Machine-learning estimates (not calculations)

[ML-r2SCAN] S7Si3 (P21/c): r2SCAN band gap before spin-orbit correction = 2.79 eV
[ML-r2SCAN] C14H13Cl2NO2S (P-1): r2SCAN band gap before spin-orbit correction = 3.70 eV
[ML-r2SCAN] LiBeBa2H5F4 (Pna21): r2SCAN band gap before spin-orbit correction = 5.19 eV
[ML-r2SCAN] C19H20O4 (P1): r2SCAN band gap before spin-orbit correction = 3.48 eV
[ML-r2SCAN] C21H14FClO2 (P-1): r2SCAN band gap before spin-orbit correction = 2.65 eV
[ML-r2SCAN] BaGe3O10Y2 (P21/m): r2SCAN band gap before spin-orbit correction = 4.42 eV
[ML-r2SCAN] AsAuOSe (P21): r2SCAN band gap before spin-orbit correction = 2.05 eV
[ML-r2SCAN] Rb3KCaCl6 (R-3c): r2SCAN band gap before spin-orbit correction = 5.93 eV
[ML-r2SCAN] C14H16B2BiO4 (C2/m): r2SCAN band gap before spin-orbit correction = 3.00 eV
[ML-r2SCAN] AsB3O6 (Cc): r2SCAN band gap before spin-orbit correction = 5.39 eV
[ML-r2SCAN] Mg2O4PtSZn2 (R3): r2SCAN band gap before spin-orbit correction = 1.18 eV
[ML-r2SCAN] H5MgNa2Rb (Immm): r2SCAN band gap before spin-orbit correction = 3.46 eV